In place of calculations or measurements, all entries below give a machine-learned model's estimate of what the named method would yield. Some random noise has been added.

The ML-HSE06 data give the binding energy (separated minus paired, all defects neutral) for Te occupying one O site in the first coordination shell of a single F interstitial in ZrO2 (P21/c) as 1.4 eV.
For reference, the ML-HSE06 binding energy for the Sr_Ga substitutional defect immediately neighbouring Ca on the Ga sublattice in zinc-blende GaAs (remark: all defects neutral) is 0.34 eV.
This section concerns one S atom in place of a host O atom next to one B atom in an interstitial position in orthorhombic Si2N2O, whose association energy (energy released on pairing, with all species neutral) in ML-HSE06 is 0.2 eV.
This section concerns S substituting for As as a nearest neighbour of a single Ga vacancy in InGaAs2 (P-4m2), whose binding energy (drop in energy from two distant neutral defects to one neutral pair) in ML-HSE06 is about 1.6 eV.
Estimated defect binding energy (pair and separate parts all uncharged, positive means bound) for anatase TiO2 containing C substituting for O and one Mn atom in place of a host Ti atom as nearest neighbours (ML-HSE06): 2.2 eV.
The complex binding energy (sum of the two neutral formation energies minus that of the neutral pair) for Ca substituting for In next to the Ga vacancy in InGaAs2 (P-4m2), according to ML-HSE06, is 0.77 eV.
ML-HSE06 | a single Se atom replacing Sb as a nearest neighbour of the Ni_i defect in zinc-blende GaSb | complex binding energy (sum of the two neutral formation energies minus that of the neutral pair) | 0.6 eV
Next is the S-on-O substitution adjacent to the S_O substitutional defect in Hf0.5Zr0.5O2 in hafnia's polar orthorhombic form, with Hf and Zr in alternate (001) planes, where ML-HSE06 puts the pair dissociation energy (energy needed to split the neutral pair into isolated neutral defects) at -0.3 eV.
The short answer is that the ML-HSE06 defect-pair binding energy (all species neutral, positive for attraction) for SrTiO3 (I4/mcm) containing one Cr atom in an interstitial position and one Sn atom in place of a host Ti atom as nearest neighbours is 0.4 eV.
